To the reader: each result here is what a machine-learned model estimates the named functional would give, not a calculation or measurement. Some random noise has been added.

Note on In at a site normally held by Si at the buried interface of GdSi2-covered Si(001) (remark: an idealized interface): interface segregation energy (referenced to the dopant inside the semiconductor, negative if the best interface site attracts it) with ML-predicted r2SCAN is about -2.1 eV.
Turning to TiCu2Al on Si(111) with Al on a host lattice site at the interface (remark: an idealized interface), the ML-predicted r2SCAN segregation energy (final minus initial energy as the dopant leaves the semiconductor interior for the best interface site) amounts to about -1.29 eV.
The predicted segregation energy per atom (most stable interface position minus a position inside the semiconductor) for an extra Al atom between lattice sites at the interface between Ru and Ge(001) (remark: an idealized interface), using ML-predicted r2SCAN, is -2.7 eV.
Applied to Ga on the Ge sublattice placed at the TiIr-on-Ge(001) interface (remark: an idealized interface), ML-predicted r2SCAN gives the bulk-to-interface segregation energy as -0.6 eV.
Question: For substitutional Sb sitting between the PdGe film and the Si(001) surface (remark: an idealized interface), what is the dopant segregation energy (positive if the dopant prefers the semiconductor interior to every interface site) in ML-predicted r2SCAN? Answer: -0.6 eV.
For an extra Fe atom between lattice sites at the junction of V4As3 and Si(111) (remark: an idealized interface), the ML-predicted r2SCAN best-site segregation energy (interface minus semiconductor interior) is about -2.0 eV.
System: a single B interstitial at an interface site in the Ni3Sn4/Si(001) stack (remark: an idealized interface); functional: ML-predicted r2SCAN; energy of segregation (dopant at the optimal interface site minus dopant in the semiconductor): -2.6 eV.
The predicted interfacial segregation energy for Sb occupying one Si site at the buried interface of LaGa2-covered Si(110) (remark: an idealized interface), using ML-predicted r2SCAN, is -1.5 eV.
As for Sn on a host lattice site at the Ge(001) face beneath a layer of Au (remark: an idealized interface), the energy of segregation (dopant at the optimal interface site minus dopant in the semiconductor) with ML-predicted r2SCAN comes out at -0.30 eV.
ML-predicted r2SCAN best-site segregation energy (interface minus semiconductor interior) for substitutional Ge at the interface of Si(110) with an overlayer of BaGe6 (remark: an idealized interface): 0.2 eV.
Note that the ML-predicted r2SCAN segregation energy (dopant energy at the best interface site minus that inside the semiconductor) for an interstitial Cr atom at the Ge(001) face beneath a layer of Y2Au (remark: an idealized interface) is about -1.81 eV.
Here the dopant segregation energy for Mo at an interstitial site at the junction of Ca5Ge3 and Si(001) (remark: an idealized interface) is given by ML-predicted r2SCAN as about -1.3 eV.
If ML-predicted r2SCAN is used for F at an interstitial site located at the Si(110)/NbGe2 (CrSi2 type) boundary (remark: an idealized interface), the resulting segregation energy (best interface site versus semiconductor bulk, negative values favour pile-up) is -1.60 eV.
With ML-predicted r2SCAN, the segregation energy (negative when the best interface site is more stable than a site inside the semiconductor) for the LaSi2/SiGe(110) interface with Be on a host lattice site (remark: an idealized interface) is -0.7 eV.
The ML-predicted r2SCAN number for the segregation energy (final minus initial energy as the dopant leaves the semiconductor interior for the best interface site) of an interface between ZrSi and Ge(001) containing the H interstitial (remark: an idealized interface) is -1.0 eV.
We consider C49-TiSi2 on SiGe(001) with Mo at an interstitial site at the interface (remark: an idealized interface), for which the ML-predicted r2SCAN segregation energy is -2.39 eV.
Within the ML-predicted r2SCAN approximation, the minimum segregation energy (interface minus semiconductor interior, at the most favourable site) for the Be_Si substitutional defect at the interface that Si(110) forms with NiP (remark: an idealized interface) takes the value -1.74 eV.
Within ML-predicted r2SCAN, the dopant segregation energy (positive if the dopant prefers the semiconductor interior to every interface site) for the C_Si substitutional defect at the interface of Si(001) with an overlayer of Sr (remark: an idealized interface) comes to -0.4 eV.
